All values below are estimates from a machine-learned model of what the named method would give, not calculations or measurements. Some random noise has been added.

The ML-estimated hybrid DFT (HSE06) binding energy (positive if they attract) (between neutral defects) for the sodium-chlorine pair (Naᵢ–Cl_O) in theta-Al₂O₃ is about -0.50 eV.
ML-estimated hybrid DFT (HSE06) pair binding energy (isolated defects minus complex) for neutral pair from neutral constituents for Sc_{Cd}-W_{i} in CdTe (cadmium telluride): 1.0 eV.
ML-estimated hybrid DFT (HSE06) predicts the binding energy of the complex (neutral pair from neutral constituents, isolated defects minus complex) for a defect pair of a tin-on-aluminum substitution and a vacant nitrogen site in 2H-aluminum nitride to be 2.1 eV.
The ML-estimated hybrid DFT (HSE06) result for the binding energy (neutral pair from neutral constituents, positive if bound) of the Li$_\text{i}$–Ru$_\text{Zn}$ complex in zinc blende ZnSe (F$\bar{4}$3m, cubic) is 1.8 eV.
Method: ML-estimated hybrid DFT (HSE06); property: binding energy (neutral pair from neutral constituents, > 0 is attractive); structure: H on O's site next to interstitial F in wurtzite ZnO (P63mc); value: 2.4 eV.
When the Hf-Zn pair (Hfᵢ–Znᵢ) in rhombohedral perovskite lanthanum aluminium oxide is treated with ML-estimated hybrid DFT (HSE06), the complex binding energy (neutral defects, positive = bound) is 0.5 eV.
The ML-estimated hybrid DFT (HSE06) value of the binding energy (positive if they attract) (between neutral defects) for a Ta–Li defect pair (Ta_{i}–Li_{Si}) in 4H-carborundum is about 8.5 eV.
